Approximate values from a learned model for possibly hypothetical materials.

Compound	Space group	Case	Theory	Remark	Result
ZrSe2	P-3m1	interstitial N, in the growth that favours it most	ML-r²SCAN+rVV10 with HSE06 band edges	further charges may be stable	formation energy with Fermi level in mid gap 1.99 eV
Ga4SnSb2Te	I-42m, tetragonal	Br interstitial	an ML model of the study of a defect (r²SCAN+rVV10, against HSE06's band edges)	further charges may be stable	defect's formation energy in mid-gap, under the growth that favours it 2.57 eV